Estimated by a model fitted to DFT

Q: What does ML-r²SCAN+rVV10 give for the Al2O3 (0001) (corundum structure)/Ru (0001) interface (remark: this method failed a lab check: a work of adhesion's change between two substrates)?
A: The work of interfacial separation per unit area is 1.2 J/m^2.

Q: What does ML-r²SCAN+rVV10 give for a film of cubic CuBr (110) on rhombohedral GaF3 (10-14)?
A: The interface separation energy is 0.5 J/m^2.

Task: estimate the ML-r²SCAN+rVV10 result for a film of hexagonal VP (10-10) on orthorhombic BaCeO3 (010) (remark: this method failed a lab check: work of separation).
Answer: interface separation energy 0.9 J/m^2

Q: What does ML-r²SCAN+rVV10 give for Cmcm SrSn(111) on Fd-3m LaRu2(110)?
A: The interface separation energy is 2 J/m^2.

Task: estimate the ML-r²SCAN+rVV10 result for a film of hexagonal YSi2 (11-20) on orthorhombic V2MoO8 (010) (remark: this method failed a lab check: work of separation).
Answer: interface separation energy 2.5 J/m^2

Q: What does ML-r²SCAN+rVV10 give for a film of cubic V (110) on tetragonal Sr2TiO4 (001) (remark: this method failed a lab check: work of separation)?
A: The interface separation energy is 1.6 J/m^2.

Task: estimate the ML-r²SCAN+rVV10 result for a film of tetragonal Ta3B2 (110) on cubic Cu (111).
Answer: interface separation energy 3.9 J/m^2

Task: estimate the ML-r²SCAN+rVV10 result for Ca(111) on W-ended W2B(001) (CuAl2 structure) (remark: this method has passed no lab check, and failed one on pairs that react).
Answer: work of interfacial separation per unit area 2.4 J/m^2

Task: estimate the ML-r²SCAN+rVV10 result for a film of cubic NbN (100) on hexagonal GaS (0001) (remark: this method failed a lab check: work of separation).
Answer: interface separation energy 0.8 J/m^2

Task: estimate the ML-r²SCAN+rVV10 result for a film of hexagonal Zr (10-10) on orthorhombic Zn2PN3 (100) (remark: this method failed a lab check: work of separation).
Answer: interface separation energy 2.9 J/m^2

Q: What does ML-r²SCAN+rVV10 give for a film of trigonal BaSb2O6 (11-20) on tetragonal ZnF2 (101)?
A: The interface separation energy is 1.2 J/m^2.

Q: What does ML-r²SCAN+rVV10 give for Fm-3m Rh2P(100) on Pm-3m YAg(110)?
A: The interface separation energy is 4.1 J/m^2.

Q: What does ML-r²SCAN+rVV10 give for a film of orthorhombic ZrSi (001) on cubic Pd (111)?
A: The interface separation energy is 4.3 J/m^2.

Q: What does ML-r²SCAN+rVV10 give for a film of tetragonal NbIr (110) on orthorhombic BaBr2 (001) (remark: this method failed a lab check: work of separation)?
A: The interface separation energy is 0.8 J/m^2.

Q: What does ML-r²SCAN+rVV10 give for the Si2N2O (010) (sinoite type)/Pb (111) interface (remark: this method failed its lab check)?
A: The work of interfacial separation per unit area is 0.8 J/m^2.

Task: estimate the ML-r²SCAN+rVV10 result for a film of hexagonal Ru (0001) on cubic CdTe (111)B (remark: this method failed a lab check: work of separation).
Answer: interface separation energy 2.1 J/m^2